Machine-learning estimates, not calculations

Within estimated HSE06, the Ti_Hf-H_i pair in baddeleyite-type HfO2 (remark: shallow levels aren't counted) is found to have a (0/-2) level measured from the valence band maximum of 4.39 eV.
Within surrogate HSE06, a nearest-neighbor pair of substitutional Y on the Ga sublattice and Ca replacing a Ga atom in wurtzite GaN (P63mc) is found to have a binding energy for Ca_Ga(+1) + Y_Ga(0) → Ca_Ga–Y_Ga(+1) of 0.07 eV.
Within estimated HSE06, B at a Si site next to Ga in place of one O atom in alpha-quartz SiO2 (P3221) is found to have a binding energy with pair and constituents neutral of 4.72 eV.
Within estimated HSE06, As occupying one C site and a single Bi atom replacing C on neighbouring sites in cubic diamond (C) is found to have a neutral-state association energy of 1.77 eV.
Ca substituting for Al immediately neighbouring substitutional F on the O site in α-Al2O3 was studied in estimated HSE06, where its binding energy (positive if they attract) (Ca_Al(0) + F_O(+1) → Ca_Al–F_O(+1)) equals 0.63 eV.
Within estimated HSE06, the 1NN complex of the Hf-on-Ti substitution with Nb occupying one Ti site in rutile TiO2 (remark: shallow levels aren't counted) is found to have a +1/0 ionization level above the VBM of 3.15 eV.
Within ML-predicted HSE06, a nickel atom occupying a silicon site next to antimony substituting for silicon in diamond cubic Si (Fd-3m) (remark: shallow levels aren't counted) is found to have a transition level above valence band (0/-1) of 1.03 eV.
Interstitially diffusing N [0] in Cu2O (cuprite) was studied in ML-HSE06, where its diffusion barrier equals 1.16 eV.
Within ML-estimated HSE06, Sn at a Si site paired with a Cr atom at an interstitial site in 4H-SiC is found to have a complex binding energy for total charge +2 of 0.09 eV.
Within ML-estimated r2SCAN, P interstitial [-1] in In2O3 (bixbyite) is found to have a migration barrier of 1.59 eV.
Within ML-HSE06, As_O bound to a nearest-neighbour O vacancy [+3] in Y2O3 (bixbyite) is found to have a diffusion barrier of 1.97 eV.
Within estimated HSE06, substitutional Ba on the Ge sublattice next to the Ge vacancy in Ge-I is found to have a fixed-charge binding energy for Ba_Ge(0) + v_Ge(0) → Ba_Ge–v_Ge(0) of 3.92 eV.
A complex of substitutional I on the N sublattice and a Sc atom occupying an Al site in w-AlN was studied in estimated HSE06 (remark: shallow levels aren't counted), where its ε(+2/+1) − E_V equals 4.2 eV.
The As_In-Li_Zn pair in crystalline InGaZnO4, with Ga and Zn ordered in rows was studied in ML-HSE06 (remark: shallow levels aren't counted), where its transition level above valence band (+2/+1) equals 0.05 eV.
Within surrogate HSE06, the Ga_Sb-Ta_Ga complex in zinc-blende GaSb is found to have an energy gain upon Ga_Sb(-1) + Ta_Ga(0) → Ga_Sb–Ta_Ga(-1) of 0.37 eV.
Within ML-predicted HSE06, Cd on W's site next to interstitial W in 2H-WSe2 (remark: shallow levels aren't counted) is found to have a location of ε(+1/0) above the valence band edge of 0.13 eV.
A complex of substitutional hafnium on the gallium sublattice and niobium replacing a gallium atom in β-Ga2O3 was studied in ML-estimated HSE06, where its binding energy at E_F = the conduction band's bottom equals 0.14 eV.
Within surrogate HSE06, Ca on B's site next to Si on B's site in bulk hexagonal BN (remark: shallow levels aren't counted) is found to have a location of ε(-1/-2) above the valence band edge of 4.52 eV.
C_O with a neighbouring V_O carrying total charge -2 in Sc2O3 (Ia-3) (bixbyite) was studied in surrogate r2SCAN, where its migration barrier equals 3.01 eV.
A complex of gallium replacing a zirconium atom and an extra, interstitial cobalt atom in baddeleyite (ZrO2) was studied in ML-HSE06, where its binding energy for E_F pinned at the conduction band's bottom equals 0.66 eV.
Within estimated HSE06, Lu on the Zn sublattice immediately neighbouring the Mn_i defect in ZnTe (F-43m) is found to have an association energy for Lu_Zn(+1) + Mn_i(-1) → Lu_Zn–Mn_i(0) of 0.63 eV.
A nearest-neighbor pair of a Be atom occupying a Si site and Al at a Hf site in hafnon, HfSiO4 was studied in ML-HSE06 (remark: shallow levels aren't counted), where its transition level above valence band (-2/-3) equals 2.41 eV.
The Na_Zn-Sr_Zn complex in wurtzite ZnO (P63mc) was studied in estimated HSE06 (remark: shallow levels aren't counted), where its 0/-1 level, VBM-referenced equals 0.2 eV.
Within ML-HSE06, substitutional P on the Zr sublattice beside substitutional N on the O sublattice in HfZrO4 (Pc) (an ordered alloy) (remark: shallow levels aren't counted) is found to have a charge transition level (+6/+4) below the conduction band minimum of 4.49 eV.